Estimates, from a fitted model

compound | ML-estimated electron affinity [electron-volts]
AlB3As4 | 4.38
H6CGeI3N | 3.76
InYBa2O5 | 1.75
Zn0.6Sn1.4N2 | 4.38
PtCdBr4 | 4.62
Cs2AgBiBr1.5I4.5 | 3.62
Li0.96Cs0.04F | -2.14
RbK2As | 1.19
RbEu2PIBr | 2.49
NaSr2Al(CN2)4 | 1.13
BrCl | 4.26
BaH5N2SnBr3 | 2.53
ZrCa4P4 | 2.67
FeAg2SnSe4 | 4.85
CH6ISnCl3 | 3.25
arsenic pentachloride (AsCl5) | 4.85